| formula | symmetry | system | functional | remark | result |
|---|---|---|---|---|---|
| Ga$_5$La$_3$O$_{12}$ | Ia$\bar{3}$d | H$_\text{i}$ | an ML model of the study of a defect (r²SCAN, against HSE06's band edges, with one trapped carrier's self-interaction removed) | further charges may be stable | ΔH$_f$ of the defect at E$_F$ = E$_{VBM}$ + E$_g$/2 in its most favorable growth limit 0.37 eV |
| PbSi4Te4Se | R3m | - | ML-r²SCAN+rVV10 | - | G 31.8 GPa |
| amorphous Se63La34Ti3 oxynitride with 17% N | - | - | an ML model of a learned potential | - | volumetric mass density 4.67 g/cm3 |
| c-BN(110) grown on LiI(100), lattice match 2 | - | - | ML-r²SCAN+rVV10 with HSE06 band edges | - | valence band step from LiI to BN -1.95 eV |
| NbSeS | P$\bar{3}$m1 | - | ML-r²SCAN+rVV10 | - | ω$_p$ 1.80 eV |
| MnGe (30$\bar{3}$1) | P6$_3$mc | - | ML-DFT (PBEsol) | - | γ$_{surf}$ 1.71 J/m2 |
| Ni(001) on a N-terminated Ta$_2$N($\bar{1}$2$\bar{1}$1) substrate | - | - | ML-r²SCAN+rVV10 | this method failed a lab check | reversible work per unit area to separate the interface into two free surfaces 4.02 J/m2 |
| SnPt$_2$Ti$_2$Si | Pm | Al$_\text{Si}$ | ML-DD-RSH-CAM | further charges may be stable | (0/1-) charge transition level above the VBM 0.01 eV |
| Al$_2$Cu$_3$Li$_3$ | R3m | Al and Cu on each other's sites, charge: 0 | ML-r2SCAN meta-GGA | - | ΔE for site exchange of a nearby atom pair 0.11 eV |
| BaNbF7 | #205 | - | ML-r²SCAN0 | - | static k value 9.5 |
| InZnAgTe$_3$ (106) | I$\bar{4}$2d | - | ML-r2SCAN meta-GGA | - | γ$_{surf}$ 0.32 J/m2 |
| Ca$_3$Sr$_4$Ba$_5$ | P$\bar{1}$ | - | ML-r2SCAN meta-GGA | - | bulk modulus K 10.7 GPa |